Estimates, from a fitted model

# ML-estimated thermal conductivity λ [W/m·K]; ML-estimated bulk modulus [GPa]; ML-estimated formation enthalpy [eV/atom]
FeIn2K4S14Sn4 = 0.93 25 -0.87
CNi4 [C2/c] = 26.0 210 0.02
CaPSn = 17.6 47 -0.85
GeInSe3 = 1.47 38 -0.50
MgAg2GeSe4 = 0.51 49 -0.54
Br13RbTc3 = 0.65 12 -0.77
CdSnP1.59As0.41 = 3.67 62 -0.18
Y2SnS5 = 1.50 80 -1.67
NdTaPtSe6 = 1.88 48 -1.01
Fe2Mo0.9W0.1O6 = 5.0 170 -1.79
Pr2FeNiBO7 = 2.97 160 -2.76
Al0.27Ga0.73As = 13.3 75 -0.47
AsSc6Se4 = 4.00 80 -1.67
In4Mg2Se9Ta2 = 0.65 29 -0.80
Tb0.4Sm0.6N = 4.92 160 -1.79
GdCl0.9F2.1 = 2.76 73 -3.87
K4Ti0.02Zr4.98O12 = 4.07 120 -3.29
Zn0.68Be0.32Se = 5.5 73 -0.90
Ca2Gd3O14ReTi2 = 1.37 140 -3.26
MgBiGaTe4 = 0.64 28 -0.51
Gd3Ho5O12 = 4.19 140 -3.86
Cd2GeSe4 = 1.35 39 -0.56
Lu0.1Bi3.9Si3O12 = 2.89 70 -2.25
Mo2O9RbScZn = 1.75 38 -2.39
CrFe5HgNd3O16 = 2.36 150 -2.29
ClOSc = 8.3 43 -3.34
Ag2Hf2Se5 = 0.71 65 -1.03
ErFeSn = 3.46 90 -0.45
Er2Ni2Ge = 16.6 100 -0.69
OV2 = 23.7 220 -1.47
europium(II) bromide [Pnma] = 0.94 28 -2.37
Ag8O6Si = 1.07 80 -0.73